V2W7N10 (2 1 1) (No. 127) was studied in ML-r²SCAN, where its E_vac − E_F equals 4.55 eV.
Within ML-GGA-PBEsol, Fe2NiRh3 (No. 1) is found to have a bulk resistivity at room temperature of 16.0 μΩ·cm.
Ni and Ge on each other's sites in AlNi2Ge2 (No. 139) (charge: 0) was studied in ML-r²SCAN, where its swap energy ΔE_swap for two nearby atoms equals 1.63 eV.
Sn(100)/Nb3B2(100) was studied in ML-r2SCAN+rVV10 (remark: this method failed a lab check), where its work of separation equals 3.16 J m⁻².
Within ML-r2SCAN+rVV10 with HSE06 band edges, F-43m InP(110) on R3m GeTe(11-20) is found to have a valence band offset E_v(InP) − E_v(GeTe) of -0.96 eV.
Within ML-r2SCAN with HSE06 band edges, a vacant oxygen site (VO) in barium metasilicate (No. 15) (remark: further charges may be stable) is found to have a (+/0) level relative to the valence band maximum of 2.89 eV.
Within ML-r²SCAN, the (211) surface of LiNiSb (F-43m) is found to have a surface energy per unit area of 0.91 J m⁻².
Within ML-r²SCAN, a dilute Sn solute in fcc aluminum is found to have a solution energy relative to the elemental solute of 1.14 eV.
In0.3125Ga0.6875As0.75Sb0.25/In0.6875Al0.1875Ga0.125P on InP(001) was studied in ML-HSE06+SOC (remark: this method failed a lab check), where its valence band offset E_v(In0.3125Ga0.6875As0.75Sb0.25) − E_v(In0.6875Al0.1875Ga0.125P) equals 0.70 eV.
Within ML-r²SCAN, mercury in molybdenum at 600 K is found to have a Gibbs energy of GB segregation of -1.28 eV.
Within ML-r²SCAN, ReSi5BP4 (No. 17) is found to have a formation energy of -0.22 eV atom⁻¹.
Within ML-r2SCAN+U, K4Rb2PuCrO9 (No. 42) is found to have a m_h* of 17.0 m0.